A fitted model's guesses for materials that may not exist (not first-principles results)

an ML model of a dielectric-dependent hybrid + spin-orbit coupling run on KTaO3–BaSnO3 heterointerface, coherently strained to (001)-oriented La0.5Bi0.5LuO3 (remark: this method failed a lab check) finished: electron barrier from the first layer into the second = -0.8 eV
an ML model of a dielectric-dependent hybrid + spin-orbit coupling run on AgNbO3–YScO3 heterointerface, coherently strained to (001)-oriented BaTiO3 (remark: this method failed a lab check) finished: electron barrier from the first layer into the second = 3.5 eV
an ML model of a dielectric-dependent hybrid + spin-orbit coupling run on BaGe0.5Sn0.5O3–Ag0.5K0.5TaO3 heterointerface, coherently strained to (001)-oriented NdScO3 (remark: this method failed a lab check) finished: electron barrier from the first layer into the second = 1.7 eV
an ML model of a dielectric-dependent hybrid + spin-orbit coupling run on AgNb0.75Sb0.25O3/KTa0.75Nb0.25O3 on SrTiO3(001) (remark: this method failed a lab check) finished: electron barrier from the first layer into the second = 0.3 eV
an ML model of a dielectric-dependent hybrid + spin-orbit coupling run on β-Ga1.25Al0.75O3–β-AlGaO3 heterointerface, coherently strained to (−201)-oriented β-Al1.25In0.5Ga0.25O3 (remark: this method failed a lab check) finished: electron barrier from the first layer into the second = 0.3 eV
an ML model of a dielectric-dependent hybrid + spin-orbit coupling run on β-Al0.25In0.25Ga1.5O3–β-Ga1.75In0.25O3 heterointerface, coherently strained to (−201)-oriented β-Al0.5Ga1.5O3 (remark: this method failed a lab check) finished: electron barrier from the first layer into the second = -0.2 eV
an ML model of a dielectric-dependent hybrid + spin-orbit coupling run on PbTiO3–LaScO3 heterointerface, coherently strained to (001)-oriented Ba0.5Sr0.5Zr0.75Sn0.25O3 (remark: this method failed a lab check) finished: electron barrier from the first layer into the second = 2.8 eV
an ML model of a dielectric-dependent hybrid + spin-orbit coupling run on Sr0.5Pb0.5SnO3/LaScO3 on BaZr0.5Ti0.5O3(001) (remark: this method failed a lab check) finished: electron barrier from the first layer into the second = 2.5 eV
an ML model of a dielectric-dependent hybrid + spin-orbit coupling run on Ag0.5Na0.5NbO3–Bi0.5La0.5GaO3 heterointerface, coherently strained to (001)-oriented BiSc0.75In0.25O3 (remark: this method failed a lab check) finished: electron barrier from the first layer into the second = 1.3 eV
an ML model of a dielectric-dependent hybrid + spin-orbit coupling run on SrSnO3–Na0.5K0.5TaO3 heterointerface, coherently strained to (001)-oriented LaScO3 (remark: this method failed a lab check) finished: electron barrier from the first layer into the second = 0.0 eV
an ML model of a dielectric-dependent hybrid + spin-orbit coupling run on BiGaO3–PbGe0.5Hf0.5O3 heterointerface, coherently strained to (001)-oriented PrScO3 (remark: this method failed a lab check) finished: electron barrier from the first layer into the second = 0.2 eV
an ML model of a dielectric-dependent hybrid + spin-orbit coupling run on β-Al1.25In0.25Ga0.5O3–β-Ga1.75In0.25O3 heterointerface, coherently strained to (−201)-oriented β-In0.25Ga1.75O3 (remark: this method failed a lab check) finished: electron barrier from the first layer into the second = -0.8 eV
an ML model of a dielectric-dependent hybrid + spin-orbit coupling run on Ag0.5K0.5NbO3–AgSbO3 heterointerface, coherently strained to (001)-oriented KTaO3 (remark: this method failed a lab check) finished: electron barrier from the first layer into the second = -1.5 eV
an ML model of a dielectric-dependent hybrid + spin-orbit coupling run on La0.5Bi0.5Sc0.5Y0.5O3/PbHf0.5Sn0.5O3 on LaGaO3(001) (remark: this method failed a lab check) finished: electron barrier from the first layer into the second = -0.9 eV
an ML model of a dielectric-dependent hybrid + spin-orbit coupling run on Na0.5K0.5SbO3–Sr0.5Ba0.5TiO3 heterointerface, coherently strained to (001)-oriented SrTiO3 (remark: this method failed a lab check) finished: electron barrier from the first layer into the second = 1.9 eV
an ML model of a dielectric-dependent hybrid + spin-orbit coupling run on La0.5Y0.5GaO3/La0.5Y0.5AlO3 on Sr0.5Pb0.5ZrO3(001) (remark: this method failed a lab check) finished: electron barrier from the first layer into the second = 0.9 eV